Rough figures, taken from calculations and perturbed at random.

Approximate r2SCAN puts the transition level above valence band (-2/-4) for the germanium–vacancy complex (Ge$_\text{La}$–V$_\text{La}$) in hexagonal La$_2$O$_3$ (remark: the host may rearrange around Ge_La–v_La(-4); Ge_La–v_La(-4) may not be converged; Ge_La–v_La can rearrange into a lower defect) at about 2.7 eV.
If approximate PBE0 is used for the niobium–vacancy complex (Nb$_\text{Hf}$–V$_\text{O}$) in baddeleyite-type HfO$_2$, the resulting binding energy (positive if they attract) (Nb_Hf(+1) + v_O(+2) → Nb_Hf–v_O(+3)) is -0.21 eV.
Q: What is the approximate r2SCAN (Ansatz, on a learned potential's structure, mesh ang: 32) segregation energy per defect for a Σ3(111) grain boundary in Cu, second form, with C in hole 1 and its roomy atom taken out and O for its tight atom, in a 4-fold cell? A: about -0.25 eV.
According to approximate HSE06 + spin-orbit coupling, the electron barrier from the first layer into the second for the junction between InAs and Al$_x$Ga$_{1-x}$Sb (x = 0.4375) on a (001) InAs substrate equals 1.2 eV.
According to approximate r2SCAN, the upper bound on the migration barrier (within the (1 0 0) plane) for zirconium-vacancy-assisted migration of zirconium-site gallium in monoclinic zirconium oxide (ZrO$_2$) (P2$_1$/c, monoclinic, monoclinic, -5 charge state) (remark: The guest and the vacancy have formal charges of one sign, so they may repel, and be kept together only by the definition) equals 2.55 eV.
Our approximate r2SCAN estimate of the segregation energy (from the interior of Si) for lead substituted for germanium or silicon at the interface of Si$_{0.5}$Ge$_{0.5}$ grown on Si(111) (impurity sheet density 0.65×10¹⁴ cm⁻²) (remark: the alloy is an ordered stand-in) is about -0.05 eV.
The approximate r2SCAN binding energy (positive if they attract) (Mg_B(-1) + v_N(-1) → Mg_B–v_N(-2)) for the magnesium–vacancy complex (Mg$_\text{B}$–V$_\text{N}$) in h-BN is about 2.5 eV.
Within the approximate HSE06 approximation, the metastable transition level below conduction band (+2/+1) for the fluorine–phosphorus complex (F$_\text{O}$–P$_\text{Si}$) in zircon-type ZrSiO$_4$ takes the value 2.1 eV.
Approximate HSE06 binding energy (positive if they attract) (between neutral defects) for the aluminum–fluorine complex (Al$_\text{Zr}$–F$_\text{O}$) in m-ZrO$_2$: about 4.96 eV.
Approximate HSE06 predicts the metastable transition level above valence band (+3/+2) for F on O's site next to N on O's site in wurtzite ZnO (P63mc) to be 0.0 eV.
Entry for B on C's site next to interstitial C in C (Fd-3m): approximate HSE06 binding energy (positive if they attract) (between neutral defects) = 2.67 eV.
The approximate r2SCAN+rVV10 with HSE06 band edges prediction for the valence offset (film less substrate) of the trigonal Pd$_3$P$_2$S$_8$(0001)/rhombohedral Bi$_2$Se$_3$(0001) interface is about -1.53 eV.
Based on approximate r2SCAN, the vacancy formation energy for titanium-vacancy-assisted migration of titanium-site aluminum in hexagonal Ti (P6$_3$/mmc, hexagonal, hcp) is estimated at about 2.14 eV.
In approximate r2SCAN, the lowest energy found relative to the nearest pair (charge +1, 5.68 Å apart) associated with the aluminum–sulfur complex (Al$_\text{Ge}$–S$_\text{Ge}$) in diamond-cubic Ge (Fd$\bar{3}$m, cubic) is 0.90 eV.
Property: work of separation; system: P4mm BaTiO3(110) on F-43m YPtSb(110); approximate r2SCAN+rVV10 value: 1.11 J/m².
Property: binding energy (positive if they attract) (v_Ge(-3) + Li_i(+1) → v_Ge–Li_i(-2)); system: the vacancy–lithium complex (V$_\text{Ge}$–Li$_\text{i}$) in diamond-cubic Ge (remark: the atom fills the vacancy); approximate r2SCAN value: about 1.52 eV.
The approximate r2SCAN data give the migration barrier (in all three dimensions) for Cl$_\text{i}$ migration in cubic BN (F$\bar{4}$3m, cubic, zinc-blende, -1 charge state) (remark: The final single points moved r2SCAN's barrier by +0.13 eV, so it depends on the k-points, or on which electronic state a run finds; At the highest saddle the closed shell isn't the lowest electronic state; If the spin changes on the way, to 2 unpaired electrons, the barrier in r2SCAN in the smaller cell could be as low as 2.69 eV) as 2.83 eV.
